Estimates, from a fitted model

For each compound: ML-estimated forbidden gap [eV]; ML-estimated thermal conductivity [W/(m K)]; ML-estimated Debye temperature θ_D [K]
SiAsS3 2.5 2.50 216
ZnBi2O4 2.5 1.60 243
Ba2As1.7Sb0.3S5 (P21) 2.1 0.68 217
Ba3Sn2Pt4Se14 1.2 0.86 174
SmRe2SCl9 1.9 0.90 160
Ca3Tl3V7O22 2.7 1.64 307
Cu0.98Sc0.02O 1.5 6.0 353
Ag6PSe5Br 1.5 0.225 147